Machine-learning estimates, not calculations

Mg3NF3(100) on a SrF2(110) substrate by estimated r2SCAN+rVV10 → work of separation 0.89 J/m²
Pmmn Ag3Sn(100) on P63/mmc BN(0001) by estimated r2SCAN+rVV10 (remark: this method failed a lab check: work of separation) → work of separation 0.42 J/m²
TiAl3(101) on a SrNb2O6(011) substrate by estimated r2SCAN+rVV10 (remark: this method failed a lab check: work of separation) → work of separation 1.24 J/m²
Hf2S(10-12) on a TbZn(111) substrate by estimated r2SCAN+rVV10 → work of separation 2.94 J/m²
Ni3Si(100) on a Sr3SiO(010) substrate by estimated r2SCAN+rVV10 (remark: this method failed a lab check: work of separation) → work of separation 1.64 J/m²
Ti2O(01-11) on a Co2Si(101) substrate by estimated r2SCAN+rVV10 → work of separation 4.41 J/m²
Ir3Ge7(110) on a PtAs2(110) substrate by estimated r2SCAN+rVV10 (remark: this method failed a lab check: work of separation) → work of separation 2.22 J/m²
Fm-3m ScSb(100) on I4/mcm CuAl2(110) by estimated r2SCAN+rVV10 → work of separation 1.31 J/m²
P42/mnm RuO2(100) on P6/mmm ThNi2(10-11) by estimated r2SCAN+rVV10 → work of separation 3.74 J/m²
Im-3m Fe(110) on I41/amd ThCl4(001) by estimated r2SCAN+rVV10 (remark: this method failed a lab check: work of separation) → work of separation 0.79 J/m²
Tc(0001) on a LaCuO2(01-12) substrate by estimated r2SCAN+rVV10 (remark: this method failed a lab check: work of separation) → work of separation 1.77 J/m²
Ta2C(01-11) on a RuB2(001) substrate by estimated r2SCAN+rVV10 → work of separation 4.59 J/m²